Estimated by a model fitted to DFT

We ran surrogate r2SCAN meta-GGA on Y interstitial migration in diamond-cubic Si (Fd-3m) (q=+3) and found that its migration barrier is 1.31 eV.

We ran ML-predicted r2SCAN meta-GGA on Sb interstitial migration in rhombohedral LaAlO3 (R-3c) (q=-1) and found that its migration barrier is 0.95 eV.